Machine-learning estimates, not calculations

compound; symmetry; system; theory; remark; result
rutile GeO₂; -; germanium vacancy complexed with interstitial vanadium; ML-HSE06 hybrid DFT; -; association energy for V_Ge⁻⁴ + vanadiumᵢ⁺² -> (V_Ge-vanadiumᵢ)⁻² (energy released on pairing) 5.45 eV
CaF2; Fm-3m; interstitially diffusing Re in charge state +3, fluorite-type; ML-r2SCAN; -; migration energy 2.55 eV
diamond cubic Si; Fd-3m; interstitial O next to interstitial vanadium (V, which isn't a vacancy); estimated HSE06; shallow levels aren't counted; (+/2+) charge transition level below the CBM 0.92 eV
wurtzite ZnO; P63mc; extra, interstitial Be atom beside Hf substituting for Zn; ML-estimated HSE06; -; binding energy (positive if they attract) (Hf_Zn(+2) + Be_i(+2) + 2 e⁻ → Hf_Zn–Be_i(+2)) -0.81 eV